# A fitted model's guesses for possibly hypothetical materials

## In4BaSe7 (Pc, no. 7), In antisite on the Ba site (InBa)
ML-HSE06 results
remark: further charges may be stable
charge-state transition level (-/0) referenced to the VBM: 1.13 eV

## SrTaF7 (P2_1/m, no. 11), substitutional Al on the Sr site (AlSr)
ML-r2SCAN with HSE06 band edges results
remark: further charges may be stable
charge-state transition level (-/0) referenced to the VBM: 7.32 eV

## CuAlO2 (R-3m), interstitial H
ML-DD-RSH-CAM results
remark: further charges may be stable
charge-state transition level (-/0) referenced to the VBM: 3.00 eV

## ordered GeSe0.75S0.25 (P-1, no. 2), substitutional N on the Se site (NSe)
ML-HSE06 results
remark: further charges may be stable
charge-state transition level (-/0) referenced to the VBM: 0.14 eV

## ScAlO3 (Pnma), Mg on Sc's site
ML-r2SCAN with HSE06 band edges results
remark: further charges may be stable
charge-state transition level (-/0) referenced to the VBM: 0.91 eV

## Ag2In2Se3S (C2, no. 5), missing Ag atom (VAg)
ML-HSE06 results
remark: further charges may be stable
charge-state transition level (-/0) referenced to the VBM: 0.04 eV

## VGaCu5IrSe8 (P4/m, no. 83), substitutional Nb on the Ga site (Nb_Ga)
ML-DD-RSH-CAM results
remark: further charges may be stable
charge-state transition level (-/0) referenced to the VBM: 1.65 eV

## HgGa4As4Se (R3m), B on As's site
ML-r2SCAN+rVV10 with HSE06 band edges results
remark: further charges may be stable
charge-state transition level (-/0) referenced to the VBM: 0.04 eV